Estimated by a model fitted to DFT

At the ML-r2SCAN+rVV10 level, the Sr2PdO3 (001)/HfS2 (0001) interface shows a W_sep of 0.49 J m-2.
According to ML-r2SCAN+rVV10, the Ta2C (01-11)/HfRu (110) interface has a W_sep of 3.95 J m-2.
At the ML-r2SCAN+rVV10 level, Pca21 ZrO2(110) on Cmcm NaAlF4(010) shows a W_sep of 1.3 J m-2.
At the ML-r2SCAN+rVV10 level, the LiO (0001)/hexagonal MoTe2 (0001) interface shows a W_sep of 0.39 J m-2.